Estimated by a model fitted to DFT

ML-predicted r2SCAN+rVV10 run on Ta₂Ni(101) (I4/mcm)/SiO₂(001) (P4₁2₁2) junction (remark: this method failed a lab check: work of separation) finished: work of separation = 2.92 J/m^2
ML-predicted r2SCAN+rVV10 run on Pm-3m VRh3(100) on Pnma SrNbO3(101) finished: work of separation = 2.8 J/m^2
ML-predicted r2SCAN+rVV10 run on IrO₂(110) (P4₂/mnm)/PrSF(001) (P4/nmm) junction (remark: this method failed a lab check: work of separation) finished: work of separation = 1.65 J/m^2
ML-predicted r2SCAN+rVV10 run on Fd-3m LaNi2(100) on F-43m AlAs(100) (remark: this method failed a lab check: work of separation) finished: work of separation = 2.49 J/m^2
ML-predicted r2SCAN+rVV10 run on Ni(001) on TaC(110) (rock salt structure) (remark: this method has passed no lab check, and failed one on pairs that react) finished: work of separation = 4.76 J/m^2
ML-predicted r2SCAN+rVV10 run on BaAg₂(121) (Imma)/SnO₂(101) (P4₂/mnm) junction (remark: this method failed a lab check: work of separation) finished: work of separation = 1.96 J/m^2
ML-predicted r2SCAN+rVV10 run on Cs(100) (Im3̄m)/LiF(100) (Fm3̄m) junction (remark: this method failed a lab check: work of separation) finished: work of separation = 0.22 J/m^2
ML-predicted r2SCAN+rVV10 run on Nb₅N₆(101̄2) (P6₃/mcm)/Ca₂GeO₄(100) (Pnma) junction (remark: this method failed a lab check: work of separation) finished: work of separation = 1.45 J/m^2
ML-predicted r2SCAN+rVV10 run on Ti(101̄1) (P6₃/mmc)/FePt(001) (P4/mmm) junction finished: work of separation = 6.28 J/m^2
ML-predicted r2SCAN+rVV10 run on Hf₃Si₂(110) (P4/mbm)/MoO₂(101) (P4₂/mnm) junction finished: work of separation = 3.95 J/m^2
ML-predicted r2SCAN+rVV10 run on LaGa₂(0001) (P6/mmm)/TiSi₂(001) (Fddd) junction finished: work of separation = 2.7 J/m^2
ML-predicted r2SCAN+rVV10 run on P63/mmc PtSn(10-11) on Pmmn Cu3Al(100) finished: work of separation = 2.53 J/m^2